A fitted model's guesses for known or invented materials (not simulated directly):

ML-DFT (r2SCAN) gives AgNbS4 (space group P1, #1) an electron effective mass of 1.2 m_0.
ML-r2SCAN+rVV10 gives Se3Tl (space group C2, #5) (temperature: 300) a κ_L (avg., isotopically pure, 300 K, r2SCAN-BTE) of 0.4 W/(m K).
ML-DFT (r2SCAN) predicts that RaLaAl3O7 (space group Cmm2) has a bulk modulus B_0 of 111 GPa.
ML-DFT (r2SCAN) predicts that the Ba impurity in Ru at T = 650 K has a free energy change per solute atom on segregation from the bulk to grain boundaries of -1.9 eV.